ML-HSE predicts that Li3Al2GaSn3Ge3N12 [I-4, #82] has an estimated band-gap energy of 3.03 eV.
ML-HSE gives Ba4DyNb2Ni3O15 [I4/mmm, #139] (remark: 4f levels left out) an estimated band-gap energy of 0.00 eV.
ML-HSE predicts that LiIn4Cu7O12 [Cmme, #67] has an estimated band-gap energy of 1.72 eV.
ML-HSE gives Y2TeO6 [P21/c] an estimated band-gap energy of 5.44 eV.
ML-HSE gives Sr17YCoTi6Ge2O36 [I4mm, #107] an estimated band-gap energy of 2.94 eV.
ML-HSE06+D3 predicts that Pt2SbAs7F24 [Pm, #6] has an estimated band-gap energy of 3.90 eV.
ML-HSE gives BeIn4P4Se [R3m, #160] an estimated band-gap energy of 1.58 eV.
ML-HSE predicts that SrY2S4 [Cmcm] has an estimated band-gap energy of 2.21 eV.
ML-HSE gives Nb3SI4Br3 [P3m1] an estimated band-gap energy of 1.46 eV.
ML-HSE predicts that ordered Cs2Sn0.5Si0.5Se3 [Cm, #8] has an estimated band-gap energy of 2.87 eV.
ML-HSE predicts that CaNa2PuCl8 [P2/m, #10] has an estimated band-gap energy of 2.37 eV.
ML-HSE predicts that C5H10MnO6 [P21, #4] has an estimated band-gap energy of 5.37 eV.
ML-HSE gives InMo2N3 [P21, #4] an estimated band-gap energy of 0.00 eV.
ML-HSE gives BaSO3 (barium sulfite) [P21/c, #14] an estimated band-gap energy of 6.24 eV.
ML-QSGW gives AgCdTeI [P3m1, #156] an estimated band-gap energy of 2.54 eV.
ML-HSE predicts that AuGaSiO5 [P2/m, #10] has an estimated band-gap energy of 3.23 eV.